Predictions of a model fitted to DFT for materials that may not exist (not simulated directly).

Within ML-HSE06 + spin-orbit coupling, the ZnSe/HgZnS (Hg fraction 0.5625) interface on In0.25Al0.75As0.25Sb0.75(001) (remark: this method failed a lab check) is found to have a conduction band offset Ec(Hg0.5625Zn0.4375S) − Ec(ZnSe) of -0.85 eV.
Within ML-HSE06 + spin-orbit coupling, the InP/In0.3125Al0.6875As0.6875P0.3125 interface on GaAs(001) (remark: this method failed a lab check) is found to have a conduction band offset Ec(In0.3125Al0.6875As0.6875P0.3125) − Ec(InP) of 0.37 eV.
Within ML-HSE06 + spin-orbit coupling, the GaAsSb (Sb fraction 0.5)/InAlAs (In fraction 0.125) interface on GaSb(001) (remark: this method failed a lab check) is found to have a conduction band offset Ec(In0.125Al0.875As) − Ec(GaAs0.5Sb0.5) of 0.39 eV.
Within ML-HSE06 + spin-orbit coupling, the InGaAs (In fraction 0.0625)/GaAs interface on GaAs0.5P0.5(001) (remark: this method failed a lab check) is found to have a conduction band offset Ec(GaAs) − Ec(In0.0625Ga0.9375As) of 0.09 eV.
Within ML-HSE06 + spin-orbit coupling, the HgCdS (Hg fraction 0.5)/In0.1875Ga0.8125As0.6875Sb0.3125 interface on Ge(110) (remark: this method failed a lab check) is found to have a conduction band offset Ec(In0.1875Ga0.8125As0.6875Sb0.3125) − Ec(Hg0.5Cd0.5S) of 0.85 eV.
Within ML-HSE06 + spin-orbit coupling, the AlGaP (Al fraction 0.5)/AlGaP (Al fraction 0.375) interface on In0.75Al0.25As(001) (remark: this method failed a lab check) is found to have a conduction band offset Ec(Al0.375Ga0.625P) − Ec(Al0.5Ga0.5P) of 0.01 eV.
the InGaAs (In fraction 0.125)/AlGaAs (Al fraction 0.25) interface on GaAs(001) was studied in ML-HSE06 + spin-orbit coupling (remark: this method failed a lab check), where its conduction band offset Ec(Al0.25Ga0.75As) − Ec(In0.125Ga0.875As) equals 0.33 eV.
Within ML-HSE06 + spin-orbit coupling, the Zn0.5625Cd0.4375S0.6875Se0.3125/GaAs interface on ZnSe(001) (remark: this method failed a lab check) is found to have a conduction band offset Ec(GaAs) − Ec(Zn0.5625Cd0.4375S0.6875Se0.3125) of 0.23 eV.
In0.875Ga0.125As/In0.5625Al0.3125Ga0.125As0.5Sb0.5 on InAs(110) was studied in ML-HSE06 + spin-orbit coupling (remark: this method failed a lab check), where its conduction band offset Ec(In0.5625Al0.3125Ga0.125As0.5Sb0.5) − Ec(In0.875Ga0.125As) equals 0.74 eV.
Within ML-HSE06 + spin-orbit coupling, the InGaAs (In fraction 0.0625)/ZnSSe (Se fraction 0.8125) interface on In0.0625Ga0.9375As(001) (remark: this method failed a lab check) is found to have a conduction band offset Ec(ZnS0.1875Se0.8125) − Ec(In0.0625Ga0.9375As) of 0.23 eV.
Within ML-HSE06 + spin-orbit coupling, the GaAsSb (Sb fraction 0.6875)/GaAs interface on InP(110) (remark: this method failed a lab check) is found to have a conduction band offset Ec(GaAs) − Ec(GaAs0.3125Sb0.6875) of -0.56 eV.
Al0.75Ga0.25N/In0.125Ga0.875N on AlN(0001) was studied in ML-HSE06 + spin-orbit coupling (remark: this method failed a lab check), where its conduction band offset Ec(In0.125Ga0.875N) − Ec(Al0.75Ga0.25N) equals -1.36 eV.
Within ML-HSE06 + spin-orbit coupling, the GaAsP (P fraction 0.5625)/InGaAs (In fraction 0.125) interface on Si(001) (remark: this method failed a lab check) is found to have a conduction band offset Ec(In0.125Ga0.875As) − Ec(GaAs0.4375P0.5625) of -0.24 eV.
Within ML-HSE06 + spin-orbit coupling, the InGaP (In fraction 0.5)/AlGaAs (Al fraction 0.6875) interface on Al0.75Ga0.25As(001) (remark: this method failed a lab check) is found to have a conduction band offset Ec(Al0.6875Ga0.3125As) − Ec(In0.5Ga0.5P) of 0.13 eV.
In0.25Ga0.75P/In0.375Al0.625P on GaAs(001) was studied in ML-HSE06 + spin-orbit coupling (remark: this method failed a lab check), where its conduction band offset Ec(In0.375Al0.625P) − Ec(In0.25Ga0.75P) equals -0.19 eV.
the InAsSb (Sb fraction 0.125)/In0.5Al0.5As0.625Sb0.375 interface on AlSb(110) was studied in ML-HSE06 + spin-orbit coupling (remark: this method failed a lab check), where its conduction band offset Ec(In0.5Al0.5As0.625Sb0.375) − Ec(InAs0.875Sb0.125) equals 0.66 eV.